## Zr2AsPO9 (C2/m)
ML-HSE06 results
electronic permittivity: 3.25

## Pb2Mg2BaO7 (C2/c)
ML-r²SCAN results
electronic permittivity by r2SCAN: 4.43

## GaBeSiN3 (Cc)
ML-r²SCAN results
electronic permittivity: 4.61

## SnAlSrH (P3m1)
ML-r²SCAN results
electronic permittivity: 12.6

## WO8As2 (C2/m)
ML-r2SCAN and r2SCAN+rVV10 results
electronic permittivity: 3.84

## CrBiGeO5 (C2/c)
ML-r2SCAN+U and HSE06 results
electronic permittivity: 4.80

## RuPS (P2_1/c)
ML-r²SCAN results
electronic permittivity: 17.3

## ZrMgN2 (P3m1)
ML-r²SCAN results
electronic permittivity: 6.60

## K7O2ICl2 (I4/mmm)
ML-r²SCAN results
electronic permittivity: 2.60

## barium nickel pyrophosphate (BaNiP2O7) (P2_1/c)
ML-r2SCAN+U and HSE06 results
electronic permittivity: 2.76

## MgSrP2 (P-62m)
ML-r²SCAN results
electronic permittivity by r2SCAN: 7.16

## Ag2CdZn3AlBS8 (C2/c)
ML-r2SCANh results
electronic permittivity: 5.36